Values estimated by a neural network (not calculations).

According to ML-r2SCAN+rVV10, Cs2SnCl4 [Pnma] has an elastic shear modulus of 5.6 GPa.